monoclinic P$_{4}$Zr$_{7}$ [C2/m] by ML-r2SCAN meta-GGA => enthalpy of formation -1.2 eV per atom